A fitted model's guesses for real and hypothetical materials

[ML-r2SCAN] Ca3V5As6Ir2Ru3 (P1): estimated band gap = 0.00 eV
[ML-r2SCAN] NaO(001) slab (P21/c): surface energy = 0.56 J/m2
[ML-r2SCAN+rVV10] AgAlSe2 (I-42d), (110) surface: ionization potential = 6.10 eV
[ML-r2SCAN] Li4Sc3Te4 (Immm): bulk modulus = 43.8 GPa
[ML-r2SCAN] BiTl on top of a-SiO2 (remark: a learned potential made the glass; this method failed a lab check): effective work function = 3.79 eV
[ML-r2SCAN] CaF2-type UN2: shear modulus = 104 GPa
[ML-r2SCAN+rVV10 with HSE06 band edges] bcc Mo (110)/cubic BaSnO3 (110) Schottky contact, lattice match 2 (remark: this method failed a lab check): electron barrier = -0.66 eV
[ML-r2SCAN+rVV10] 1L-SnSe on an Au (100) electrode: unrelaxed work of separation = 1.02 J/m²
[ML-r2SCAN+rVV10] BaCdTeO (I212121), temperature: 300: mean lattice thermal conductivity with one isotope of each element at 300 K by the Boltzmann equation in r2SCAN = 1.47 W/(m K)
[ML-HSE06] Sr4AsCl5(100) slab (C2/m), from the bulk band edges: ionization potential = 4.27 eV
[ML-RPBE] Sr6Y8GaAu(11-20) slab (R-3): adsorption energy of N by RPBE = -2.40 eV
[an ML model of the study of adsorption in HSE06 (starting from r2SCAN's structures)] Li11Al8CuRh8(010) slab (Ibam): adsorption energy of H by HSE06 = -0.68 eV
[ML-r2SCAN] Sc2RuTl(311) slab (Fm-3m): work function = 3.47 eV
[ML-r2SCAN+D3] non-crystalline Se-Ge-Si (23 at.% Ge and 12 at.% Si, balance Se) (remark: a learned potential made the glass): estimated gap without tail states = 1.78 eV
[ML-r2SCAN+rVV10] 1L-SnSe2 on a Ti2CCl2 electrode: unrelaxed work of separation = 0.23 J/m²
[ML-HSE06] SrY6LuAgS12 (P21/m): electronic permittivity = 5.72